Machine-learning estimates for known or invented materials (not simulated directly)

Q: What does ML-r2SCAN shifted to the HSE06 gap with spin–orbit coupling give for Tl3OI (P63/mmc, hexagonal)?
A: The long-wavelength Δn is 0.21.

Q: What does ML-DFT (r2SCAN) give for HfAu2Si2 (P1)?
A: The worst-axis ρ_0λ is 47 ×10⁻¹⁶ Ω m².

Task: estimate the ML-DFT (r2SCAN) result for MgPt4In (C2/m).
Answer: optical reflectivity R at 650 nm 62 %

Task: estimate the ML-DFT (r2SCAN) result for Pd2Bi3Sn2HoO12 (C2, monoclinic).
Answer: c-axis hole effective mass 3 m_0

Q: What does ML-DFT (r2SCAN) give for Cu4Zn3Al6Ba9 (Cmm2, orthorhombic)?
A: The √⟨v_F²⟩ is 2.6 ×10⁵ m/s.

Q: What does ML-DFT (r2SCAN) give for AcHSe (P63/mmc, hexagonal)?
A: The average phonon frequency is 370 1/cm.

Task: estimate the ML-r2SCAN+rVV10 result for F-43m InAs(110) on C2/m Ga2O3(100).
Answer: minimum interfacial distance 2.5 angstrom

Task: estimate the ML-r2SCAN+rVV10 result for tetragonal LiOH (001)/hexagonal BaNiO3 (10-10).
Answer: interfacial dipole 0.0 eV